Compound	Theory	Remark	Electron barrier [eV]
zirconium silicon selenide/1L bismuth selenide contact	ML-r2SCAN+rVV10 with HSE06 band edges	this method failed a lab check	-0.42
monolayer PbI2 on NiAl(110)	ML-r2SCAN+rVV10 with HSE06 band edges	this method failed a lab check	0.47
molybdenum(100)/1L molybdenum ditelluride contact	ML-r2SCAN+rVV10 with HSE06 band edges	this method failed a lab check	0.68
rhodium(110)/1L platinum disulfide contact	ML-r2SCAN+rVV10 with HSE06 band edges	this method failed a lab check	1.26
monolayer ZrSe2 on RuAl(110)	ML-r2SCAN+rVV10 with HSE06 band edges	this method failed a lab check	0.36
HfSiS/1L molybdenum ditelluride contact	ML-r2SCAN+rVV10 with HSE06 band edges	this method failed a lab check	1.00
tungsten disilicide (110)/1L antimony telluride contact	ML-r2SCAN+rVV10 with HSE06 band edges	this method failed a lab check	-0.22
nickel(111)/1L α-In2Se3 (tetrahedral indium down) contact	ML-r2SCAN+rVV10 with HSE06 band edges	this method failed a lab check	0.25
titanium nitride (100)/1L zirconium diselenide contact	ML-r2SCAN+rVV10 with HSE06 band edges	this method failed a lab check	0.18
titanium(11-20)/1L arsenene contact	ML-r2SCAN+rVV10 with HSE06 band edges	this method failed a lab check	1.40
silver(111)/1L zirconium trisulfide contact	ML-r2SCAN+rVV10 with HSE06 band edges	this method failed a lab check	0.04
nickel disilicide (111)/1L germanium monosulfide contact	ML-r2SCAN+rVV10 with HSE06 band edges	this method failed a lab check	1.12
palladium(111)/1L platinum ditelluride contact	ML-r2SCAN+rVV10 with HSE06 band edges	this method failed a lab check	1.03
titanium ditelluride/1L zirconium disulfide contact	ML-r2SCAN+rVV10 with HSE06 band edges	this method failed a lab check	0.28
1T-TaSe2/1L WSi2N4 contact	ML-r2SCAN+rVV10 with HSE06 band edges	this method failed a lab check	2.01
monolayer Bi2Te3 on Td-MoTe2	ML-r2SCAN+rVV10 with HSE06 band edges	this method failed a lab check	-0.20